ML estimates for known or invented materials:

compound  symmetry  theory  interband ε<sub>2</sub> at 1.5 eV
orthorhombic Sr<sub>2</sub>Zn<sub>2</sub>Sn  Cmmm, No. 65  ML-r2SCAN meta-GGA  14.7
orthorhombic AgGaSbS<sub>4</sub>  Imma, No. 74  ML-r2SCAN meta-GGA  1.82
orthorhombic Y<sub>2</sub>NiGe<sub>3</sub>  Fmmm, No. 69  ML-r2SCAN meta-GGA  19.4
rhombohedral SrLa<sub>2</sub>Ir  R3m, No. 160  ML-r2SCAN meta-GGA  17.1
hexagonal YNiSc<sub>4</sub>  P-6m2, No. 187  ML-r2SCAN meta-GGA  19.7
rhombohedral CoInS<sub>2</sub>  R-3m, No. 166  ML-r2SCAN meta-GGA  16.7
cubic AgCd<sub>3</sub>Se<sub>4</sub>  Pm-3m, No. 221  ML-r2SCAN meta-GGA  1.56
rhombohedral Fe<sub>4</sub>AgInGa<sub>2</sub>  R-3m, No. 166  ML-r2SCAN meta-GGA  18.3